Surrogate-model predictions

* α-aluminum oxide (R-3c), In–F defect pair (In_Al–F_i): ML-estimated HSE06 E_bind for (In_Al-F_i)′ formed from In_Al^{×} + F_i′ (energy cost of separating the pair) 0.35 eV
* c-indium(III) oxide, Ba–Zr defect pair (Ba_In–Zr_In): ML-estimated HSE06 E_bind for Fermi level at the host's own trapped hole's level (energy cost of separating the pair) 0 eV
* germanium-I, Si–Sn defect pair (Si_Ge–Sn_Ge): surrogate HSE06 E_bind for (Si_Ge-Sn_Ge)^{×} formed from Si_Ge^{×} + Sn_Ge^{×} (energy cost of separating the pair) 0.01 eV
* wurtzite gallium nitride, Mg–Re defect pair (Mg_Ga–Re_Ga): ML-estimated HSE06 (remark: shallow levels aren't counted) donor level (+/0) above E_v 2.02 eV